At the ML-r²SCAN level, SrZnAl2S5 [Pna21] shows a V/N of 23 Å³ per atom.

At the ML-HSE06 level, FrRbAm2F12 [P-4m2] shows a predicted SOC-corrected band gap of 2.9 eV.

At the ML-r²SCAN level, Sr2Zn5Ge2Pd2Au3 [P-6m2] shows a σ_abs/V for a small spherical nanoparticle in water at λ = 400–700 nm of 21 μm²/μm³.

At the ML-r²SCAN+rVV10 level, ordered LaI2.5Br0.5 [Pm] shows a V/N of 39 Å³ per atom.

At the ML-r²SCAN+rVV10 level, chromium(110) on an anti-anatase-structured dimolybdenum nitride (100) substrate (remark: this method failed a lab check) shows a work of adhesion Wad (at most 2γ_metal) of 3.8 J m-2.

At the ML-r²SCAN+rVV10 level, R-3m PtCoO2(0001) on P63/mmc K3As(0001) shows a minimum interfacial distance of 2.4 Å.

At the ML-r²SCAN level, GaNiEr3S7 [P6_3] shows a Debye temperature θD from the average phonon frequency of 382 K.

At the ML-r²SCAN level, Ba9La6Mg21Ni8Sb14Pd12 [C2/m] shows an unscreened free-carrier plasma energy ħω_p of 1.9 eV.

According to ML-r²SCAN, Cu3Li2Ge [R-3m] has a real part of the dielectric function at 633 nm of -11.

At the ML-r²SCAN+rVV10 and r²SCAN level, NaKS [Pnma] shows an e⁻ polaron binding energy of 64 meV.

According to ML-r²SCAN, Mn6Ir [Pbcm] has a magnitude of the spin polarisation P at the Fermi energy of 2 %.

At the ML-r²SCAN level, Mn2SiB2 [Cmmm] shows an imaginary part of the interband dielectric function at 0.75 eV of 36.